## AlAg₃Ta₂ in P6₃/mmc, hexagonal
ML-DFT-r2SCAN results
shear modulus: 68 GPa

## Fe3Pt5 in P4/mmm
ML-DFT-r2SCAN results
plasma frequency: 5.9 eV

## AsInS in C2/m
ML-DFT-HSE06 results
predicted band gap: 1.1 eV

## Ni₃Fe₄V₆O₂₄ in P-1, triclinic
ML-r2SCAN+U results
remark: without LO-TO splitting
highest zone-center phonon: 954 cm⁻¹

## SnAl₃Cu₄Sr₂ in P-4m2, tetragonal
ML-DFT-r2SCAN results
plasma frequency: 4.9 eV

## HgBr in P42/mnm
ML-DFT-r2SCAN results
electronic permittivity: 5.1

## SnPt₃La(112) in P4mm, tetragonal
ML-RPBE results
work function: 3.9 eV

## amorphous La62Zr24Hf14 oxynitride with 12% N
ML-r2SCAN+rVV10 results
remark: a learned potential made the glass
formation energy: -3.4 eV/atom

## ZnPSe in P213
ML-DFT-r2SCAN results
electron effective mass: 1.0 electron masses

## La₁₂Al₁₀Si₃Pd₃O₄₂ in C2/c, monoclinic
ML-DFT-r2SCAN results
hole mass: 13 m_e

## NiTe₂/single-layer ZrS₃ contact
ML-r2SCAN+rVV10 with HSE06 band edges results
remark: this method failed a lab check
electron barrier: 0.2 eV

## RaCd₂B₂O₆ in P-1, triclinic
ML-DFT-HSE06 results
predicted band gap: 3.7 eV

## Cr₉SiGe₂B₈C₄ in Pmmm, orthorhombic
ML-DFT-r2SCAN results
shear modulus: 165 GPa

## ZnP₂ in P4₃2₁2, tetragonal, point defect C(P)
ML-r2SCAN with HSE06 band edges results
remark: further charges may be stable
transition level above valence band (0/-1): 0.5 eV

## KTaAs2 in P63/mmc
ML-DFT-r2SCAN results
bulk modulus: 60 GPa

## tetragonal TiAl(110) on top of orthorhombic Ba₂ZnBi₂(011)
ML-r2SCAN+rVV10 with HSE06 band edges results
remark: this method failed a lab check
electron barrier: 0.2 eV

## Cu6Co2O7 in P-1
ML-r2SCAN+U results
electron effective mass: 4 electron masses

## PtS₂ in R-3m, rhombohedral, point defect N(S), Δμ at the growth limit of lowest defect ΔHf
ML-r2SCAN+rVV10 with HSE06 band edges results
remark: further charges may be stable
formation energy with Fermi level in mid gap: 3.8 eV

## Sr7CaZr2O12 in R32, at 300 K
ML-DFT-r2SCAN results
isotopically pure lattice thermal conductivity: 4 W/(m K)

## P63/mcm Nb5N6(0001) on I23 Bi12SiO20(110)
ML-r2SCAN+rVV10 results
remark: this method failed a lab check
work of separation: 2.3 J/m²

## Pd₂BaP₄ in Immm, orthorhombic
ML-DFT-r2SCAN results
phonon-limited resistivity at 300 K: 34 μΩ cm

## Pnma Pt2Ge3(100) on I4/mmm Sr2TiO4(001)
ML-r2SCAN+rVV10 results
remark: this method failed a lab check
work of separation: 1.3 J/m²

## VNi2Ga on Si(110)
ML-DFT-r2SCAN results
interface energy: 0.1 J/m²

## Ag₂PS₃(100) in P2₁2₁2₁, orthorhombic
an ML model of the study of adsorption in HSE06+D4 (starting from r2SCAN's structures) results
adsorption energy of S by HSE06+D4: 0.8 eV

## Ta(110) on Pd2Si(11−21) (Fe2P structure)
ML-r2SCAN+rVV10 results
remark: this method failed a lab check
work of separation: 4.1 J/m²

## RuPd₂Ir₃Zr₆Y₆ in Pmma, orthorhombic
ML-DFT-r2SCAN results
plasma frequency: 2.4 eV

## CdS/In0.4375Ga0.5625As0.5625Sb0.4375 on GaSb(110)
ML-HSE06 with spin–orbit coupling results
remark: this method failed a lab check
hole barrier from the first layer into the second: -1.6 eV

## C₄H₅IrN₉ in Imm2, orthorhombic
ML-DFT-HSE06 results
predicted band gap: 1.8 eV

## a-Ge–As (65 at.% Ge and 35 at.% As)
an ML model of a learned potential results
density: 4.9 g/cm³

## Hf₃Y₄O₁₂ in P-1, triclinic, point defect Nb(Hf)
ML-DFT-HSE06 results
remark: further charges may be stable
transition level above valence band (0/-1): 4.8 eV

## trigonal La₂O₃(01-11)/cubic CdTe(110) interface
ML-r2SCAN+rVV10 with HSE06 band edges results
valence offset (film less substrate): -1.7 eV

## Fe₄Ti₂P₃ in Amm2, orthorhombic
ML-r2SCAN+rVV10 results
predicted band gap: 0.0 eV